ZrY3Cs3S8 (R-3m); ML-r²SCAN+rVV10; mean lattice thermal conductivity with one isotope of each element at 300 K by the Boltzmann equation in r2SCAN 2.3 W/(m K)
chalcopyrite CaGeN2(110) grown on rhombohedral RbTmO2(0001), fit 2; ML-r²SCAN+rVV10 (remark: this method failed a lab check); work of separation 0.3 J/m²